Properties predicted by machine learning for real and hypothetical materials (not calculations):

According to ML-HSE06 + spin-orbit coupling, GaAs0.1875Sb0.8125/In0.625Ga0.375As0.5625Sb0.4375 on In0.875Al0.125As(001) (remark: this method failed a lab check) has an Ev(GaAs0.1875Sb0.8125) - Ev(In0.625Ga0.375As0.5625Sb0.4375) of 0.13 eV.
According to ML-HSE06 + spin-orbit coupling, the interface of Cd0.875Mg0.125S0.5Se0.5 with ZnTe grown on InAs(001) (remark: this method failed a lab check) has an Ev(Cd0.875Mg0.125S0.5Se0.5) - Ev(ZnTe) of -1.05 eV.
At the ML-HSE06 + spin-orbit coupling level, the interface of Cd0.0625Mg0.9375Se0.9375Te0.0625 with Al0.6875In0.3125As grown on In0.25Al0.75As(001) (remark: this method failed a lab check) shows an Ev(Cd0.0625Mg0.9375Se0.9375Te0.0625) - Ev(In0.3125Al0.6875As) of -1.17 eV.
At the ML-HSE06 + spin-orbit coupling level, In0.6875Ga0.3125Sb/In0.1875Ga0.8125Sb on GaSb(001) (remark: this method failed a lab check) shows an Ev(In0.6875Ga0.3125Sb) - Ev(In0.1875Ga0.8125Sb) of 0.15 eV.
According to ML-HSE06 + spin-orbit coupling, Hg0.3125Cd0.4375Mg0.25S/Hg0.5625Mg0.4375S on Zn0.875Cd0.125Se(001) (remark: this method failed a lab check) has an Ev(Hg0.3125Cd0.4375Mg0.25S) - Ev(Hg0.5625Mg0.4375S) of -0.05 eV.
According to ML-HSE06 + spin-orbit coupling, the interface of Ge with Ge0.1875Si0.8125 grown on Si(001) (remark: this method failed a lab check) has an Ev(Ge) - Ev(Si0.8125Ge0.1875) of 0.87 eV.
At the ML-HSE06 + spin-orbit coupling level, the interface of Ge with Ge0.21875Si0.78125 grown on Si0.84375Ge0.15625(001) (remark: this method failed a lab check) shows an Ev(Ge) - Ev(Si0.78125Ge0.21875) of 0.83 eV.
According to ML-HSE06 + spin-orbit coupling, the interface of Mg0.75Cd0.25Te with Mg0.5Cd0.5Te grown on CdTe(001) (remark: this method failed a lab check) has an Ev(Cd0.25Mg0.75Te) - Ev(Cd0.5Mg0.5Te) of -0.15 eV.
According to ML-HSE06 + spin-orbit coupling, the interface of InAs with In0.0625Al0.4375Ga0.5Sb grown on GaAs(001) (remark: this method failed a lab check) has an Ev(InAs) - Ev(In0.0625Al0.4375Ga0.5Sb) of -0.65 eV.
According to ML-HSE06 + spin-orbit coupling, the interface of Al0.6875In0.3125N with Al0.9375In0.0625N grown on GaN(0001) (remark: this method failed a lab check) has an Ev(In0.3125Al0.6875N) - Ev(In0.0625Al0.9375N) of 0.52 eV.
According to ML-HSE06 + spin-orbit coupling, the interface of MgS0.375Se0.3125Te0.3125 with In0.625Al0.375As0.875P0.125 grown on GaAs(001) (remark: this method failed a lab check) has an Ev(MgS0.375Se0.3125Te0.3125) - Ev(In0.625Al0.375As0.875P0.125) of -0.88 eV.
According to ML-HSE06 + spin-orbit coupling, the interface of Cd0.3125Zn0.6875Se with Ge0.875Si0.125 grown on Zn0.875Cd0.125Se(001) (remark: this method failed a lab check) has an Ev(Zn0.6875Cd0.3125Se) - Ev(Si0.125Ge0.875) of -1.33 eV.